formula, symmetry, method, result
LaAgSeS, P21, ML-r2SCAN, electron density of states mass 0.50 m_e
triclinic W4Fe9Zr4O36, P-1, ML-r2SCAN+U+rVV10, lead of parallel spins over the best other order -74 meV per magnetic atom
hexagonal InAuMg, P-62c, ML-r2SCAN, interband ε2 (2 eV) 21.1
cubic Co4MgSn, F-43m, ML-r2SCAN, spin polarisation of current 47 %
Ag2ScV3F12, R-3m, ML-r2SCAN+U, spin polarisation at Fermi level 100 %
monoclinic ZnNi2F6, P21/c, ML-r2SCAN, distance to the next conduction band 0.13 eV
tetragonal Cd3SiGeP6, I-4, ML-r2SCAN+rVV10 and r2SCAN, hole polaron binding 8.6 meV
tetragonal Ga3PtGdGe, I4mm, ML-r2SCAN, permittivity at 633 nm (ε2) 25.6